Estimated by a model fitted to DFT

crystal & symmetry & case & functional & result \\
\hline
B4 ZnO & - & nearest-neighbor Zn$_{i}$–H$_{i}$ pair & ML-HSE & E$_{bind}$ for (H$_{i}$–Zn$_{i}$)$^{•}$ from H$_{i}^{•}$ + Zn$_{i}^{••}$ + 2 e⁻ (> 0 is attractive) -0.23 eV \\
HfO2 & Pca21 & Na on Hf's site next to Zr on Hf's site & ML-estimated HSE & E$_{bind}$ for neutral defects (> 0 is attractive) 0.03 eV \\
4H-SiC & - & nearest-neighbor Sc$_{Si}$–Ga$_{C}$ pair & estimated HSE & E$_{bind}$ for (Ga$_{C}$–Sc$_{Si}$)$^{•}$ from Ga$_{C}^{•}$ + Sc$_{Si}^{×}$ (> 0 is attractive) 1.41 eV \\
diamond cubic Si & Fd-3m, No. 227 & nearest-neighbor Fe$_{i}$–Pt$_{Si}$ pair & ML-estimated HSE & E$_{bind}$ for neutral defects (> 0 is attractive) 0.99 eV \\
baddeleyite (ZrO$_{2}$) & - & nearest-neighbor Ni$_{i}$–Na$_{i}$ pair & surrogate HSE & E$_{bind}$ for neutral defects (> 0 is attractive) 0.56 eV \\